compound	space group	functional	optical reflectivity R at 633 nm [%]
Cu4 Mg5	I4/mmm	ML-DFT (r2SCAN)	69.5